Rough figures, taken from calculations and perturbed at random

Calculations on migration of the Zr interstitial in corundum alumina (R-3c, No. 167) (q = +2) with approximate HSE06 yield an E_mig along [0 0 1] of 2.91 eV.